Machine-learning estimates, not calculations

NbSe2 (0001) (P6_3/mmc)/Sr3P2O8 (0001) (R-3m) by surrogate r²SCAN+rVV10 (remark: this method failed a lab check: work of separation) -> separation work 0.37 J m-2
Co2MnSi (110) (Fm-3m)/BaNbO3 (100) (Pm-3m) by surrogate r²SCAN+rVV10 -> separation work 2.06 J m-2
RbI (110) (Fm-3m)/HfS3 (001) (P2_1/m) by surrogate r²SCAN+rVV10 -> separation work 0.25 J m-2
P4/mmm NbIr(101) on C2/c Nb2O5(100) by surrogate r²SCAN+rVV10 (remark: this method failed a lab check: work of separation) -> separation work 2.51 J m-2
ZrW2 (100) (Fd-3m)/BiOCl (001) (P4/nmm) by surrogate r²SCAN+rVV10 (remark: this method failed a lab check: work of separation) -> separation work 1.17 J m-2
Cmc21 Bi2GeO5(100) on P63/mmc GaSe(0001) by surrogate r²SCAN+rVV10 -> separation work 0.25 J m-2
MoN (10-10) (P6_3mc)/CaSnO3 (010) (Pnma) by surrogate r²SCAN+rVV10 (remark: this method failed a lab check: work of separation) -> separation work 3.02 J m-2
Fm-3m CoSi2(110) on Fm-3m Ca(110) by surrogate r²SCAN+rVV10 -> separation work 3.09 J m-2
YCo5 (11-21) (P6/mmm)/Ni3N (10-11) (P6_322) by surrogate r²SCAN+rVV10 -> separation work 4.06 J m-2
SrNbO3 (100) (Pnma)/Ag (110) (Fm-3m) by surrogate r²SCAN+rVV10 -> separation work 1.59 J m-2
Mo3Ge (111) (Pm-3n)/KDyS2 (0001) (R-3m) by surrogate r²SCAN+rVV10 (remark: this method failed a lab check: work of separation) -> separation work 0.48 J m-2
Ta3B2 (100) (P4/mbm)/Al (100) (Fm-3m) by surrogate r²SCAN+rVV10 -> separation work 4.09 J m-2
V3B4 (001) (Immm)/BaAg2 (011) (Imma) by surrogate r²SCAN+rVV10 -> separation work 1.97 J m-2
PtSn2 (111) (Fm-3m)/HgF2 (110) (Fm-3m) by surrogate r²SCAN+rVV10 (remark: this method failed a lab check: work of separation) -> separation work 1.46 J m-2
PdGe (011) (Pnma)/FePt (101) (P4/mmm) by surrogate r²SCAN+rVV10 -> separation work 2.51 J m-2
PrHg (110) (Pm-3m)/Ag2O (110) (Pn-3m) by surrogate r²SCAN+rVV10 (remark: this method failed a lab check: work of separation) -> separation work 3.84 J m-2
Ta2B (101) (I4/mcm)/ZrC (100) (Fm-3m) by surrogate r²SCAN+rVV10 -> separation work 3.29 J m-2
HfTe2 (0001) (P-3m1)/TaS2 (0001) (P6_3/mmc) by surrogate r²SCAN+rVV10 -> separation work 0.35 J m-2
NbRh3 (100) (Pm-3m)/Zn2SnO4 (001) (Imma) [spinel (100)] by surrogate r²SCAN+rVV10 (remark: this method failed a lab check: work of separation) -> separation work 2.75 J m-2
Y2Ge2O7 (001) (P4_32_12)/KCl (100) (Fm-3m) by surrogate r²SCAN+rVV10 -> separation work 0.44 J m-2
V3Ge (110) (Pm-3n)/ZnF2 (110) (P4_2/mnm) by surrogate r²SCAN+rVV10 (remark: this method failed a lab check: work of separation) -> separation work 2 J m-2
YN (100) (Fm-3m)/GeS (100) (Pnma) by surrogate r²SCAN+rVV10 -> separation work 0.84 J m-2
Ba (110)–SrF2 (111) interface by surrogate r²SCAN+rVV10 (remark: this method failed a lab check: a work of adhesion's change between two substrates) -> ideal work of separation (W_sep) 0.37 J m-2
I4/mmm MoSi2(110) on I4/mmm Tb2O2Te(101) by surrogate r²SCAN+rVV10 (remark: this method failed a lab check: work of separation) -> separation work 1.27 J m-2
ZrTe3 (001) (P2_1/m)/V2C (110) (Pbcn) by surrogate r²SCAN+rVV10 -> separation work 2.75 J m-2
Co (111) (Fm-3m)/Sb (0001) (R-3m) by surrogate r²SCAN+rVV10 -> separation work 1.68 J m-2
CaSnO3 (01-12) (R-3)/SrP (10-10) (P-62m) by surrogate r²SCAN+rVV10 -> separation work 1.32 J m-2
NbGa3 (112) (I4/mmm)/BaAg5 (11-21) (P6/mmm) by surrogate r²SCAN+rVV10 -> separation work 1.98 J m-2
R-3m PtCoO2(0001) on P-3m1 NiTe2(0001) by surrogate r²SCAN+rVV10 -> separation work 3.42 J m-2
Nd (0001) (P6_3/mmc)/Li (111) (Im-3m) by surrogate r²SCAN+rVV10 -> separation work 1.28 J m-2
Pm-3m TmIn3(110) on Fm-3m Pt(100) by surrogate r²SCAN+rVV10 -> separation work 4.11 J m-2
Ag2GeO3 (001) (P2_12_12_1)/SnO2 (110) (P4_2/mnm) by surrogate r²SCAN+rVV10 -> separation work 1.78 J m-2